Neural-network predictions.

Crystal; Space group; System; Theory; Remark; Result
crystalline Mo3Pd electrode on a-HfO2; -; -; ML-r2SCAN; a learned potential made the glass; unrelaxed work of separation 2.48 J/m²
Ga2CF2; P-3m1; -; ML-r²SCAN+rVV10; without LO-TO splitting; highest zone-center phonon frequency 801 cm⁻¹
Hf2In3Ga4AsS14; P3m1, No. 156; -; ML-r²SCAN+rVV10; -; mean electron effective mass 0.52 electron masses
Sc2InN3; C2/m; (20-1) surface; ML-r2SCAN; -; surface energy 1.19 J/m²
Ba3Mn2O4; Pnna, No. 52; -; ML-r2SCAN; -; formation energy -2.27 eV per atom
C2/c Nb2O5(100) on P-3m1 MgI2(0001), fit 2; -; -; ML-r²SCAN+rVV10; this method failed a lab check; work of separation 0.23 J/m²
glassy SiSrMgON (30 at.% Si, 7.1 at.% Sr, 2.4 at.% Mg, 42.3 at.% O and 18.1 at.% N); -; -; ML-HSE06; a learned potential made the glass; predicted gap with tail states 4.40 eV
SrMg5Pt2; Immm, No. 71; -; ML-r2SCAN; -; shear modulus 24.5 GPa
La8Rh3Ir2; C2/m, No. 12; -; ML-r2SCAN; -; bulk modulus 41.3 GPa
BaCoTe3; Pbcm; -; ML-r2SCAN; without LO-TO splitting; highest zone-center phonon frequency 217 cm⁻¹
GeSb2Te4(0001) (R-3m) deposited on MgTa2O6(100) (P42/mnm); -; -; ML-r²SCAN+rVV10 with HSE06 band edges; -; valence offset (film less substrate) 4.05 eV
Ac2Th2O7; Fd-3m, No. 227; -; ML-r2SCAN; without LO-TO splitting; highest zone-center phonon frequency 609 cm⁻¹